Q: What does ML-DFT (r2SCAN) give for NaAgO (space group I4/mmm) (remark: without LO-TO splitting)?
A: The highest zone-center phonon is 514 cm-1.

Task: estimate the ML-r2SCAN+rVV10 result for Al4InSnCO7 (space group Imm2) (remark: without LO-TO splitting).
Answer: highest zone-center phonon 973 cm-1

Q: What does ML-r2SCAN+rVV10 give for Sr3TeO6 (space group R-3) (remark: without LO-TO splitting)?
A: The highest zone-center phonon is 703 cm-1.

Task: estimate the ML-r2SCAN+U result for Ag2As(SO4)2·2H2O (space group P2_1/c) (remark: without LO-TO splitting).
Answer: highest zone-center phonon 3505 cm-1

Task: estimate the ML-r2SCAN+U result for Dy2Mn3Fe9Te12P2S8 (space group P-1) (remark: without LO-TO splitting).
Answer: highest zone-center phonon 422 cm-1

Q: What does ML-DFT (r2SCAN) give for Hf2ZrOs4Ir2Al2Si (space group P-3m1) (remark: without LO-TO splitting)?
A: The highest zone-center phonon is 357 cm-1.

Q: What does ML-r2SCAN+U give for Ba2Ti3O8 (space group C2/m) (remark: without LO-TO splitting)?
A: The highest zone-center phonon is 686 cm-1.

Q: What does ML-PBEsol+U give for YCuW2O8 (space group P-1) (remark: without LO-TO splitting)?
A: The highest zone-center phonon is 916 cm-1.